{"formula": "CuSn3Ru3Pt9O24", "sg": "C2/c, #15", "xc": "ML-r2SCAN+U", "E_f [eV atom⁻¹]": -1.01}
{"formula": "La5Sb4P", "sg": "I4/m", "xc": "ML-r2SCAN+rVV10", "bulk modulus [GPa]": 60}
{"formula": "Cu6Au2Zn", "sg": "C2/m", "xc": "ML-DFT (r2SCAN)", "bulk modulus [GPa]": 153}
{"formula": "amorphous Si31.5Ca5.1O53.9N9.5", "xc": "ML-DFT (r2SCAN)", "remark": "a learned potential made the glass", "zero-frequency dielectric constant": 5.83}
{"formula": "PuRuBe2", "sg": "Pnma", "case": "(001) surface", "xc": "ML-DFT (r2SCAN)", "work function Φ [eV]": 3.32}
{"formula": "(0001) RuTl4As4Te surface", "sg": "P3m1, #156", "xc": "ML-DFT (r2SCAN)", "sulfur adsorption energy calculated with the r²SCAN functional [eV]": 0.06}
{"formula": "LiF(100) (Fm-3m) on a Rb2Te(111) (Fm-3m) substrate", "xc": "ML-r2SCAN+rVV10 with HSE06 band edges", "VBM of LiF relative to Rb2Te [eV]": -5.50}
{"formula": "(130) HfDyNi2 surface", "sg": "Cmcm, #63", "xc": "ML-DFT (r2SCAN)", "work function Φ [eV]": 3.56}
{"formula": "SrHf0.5Ti0.5O3/KTa0.25Sb0.75O3 heterostructure (substrate: NdScO3(001))", "xc": "an ML model of a dielectric-dependent hybrid + SOC", "remark": "this method failed a lab check", "CBM of KTa0.25Sb0.75O3 relative to SrHf0.5Ti0.5O3 [eV]": -2.21}
{"formula": "AgScO2(0001) (R-3m) grown on YRh2(100) (Fd-3m)", "xc": "ML-r2SCAN+rVV10", "remark": "this method failed a lab check", "separation work [J/m²]": 3.48}
{"formula": "Zr2Zn", "sg": "I4/mmm", "case": "(100) surface", "xc": "ML-DFT (r2SCAN)", "work function Φ [eV]": 3.56}
{"formula": "SrBAs3", "sg": "Pm-3m, #221", "xc": "ML-r2SCAN+rVV10", "G [GPa]": 21.0}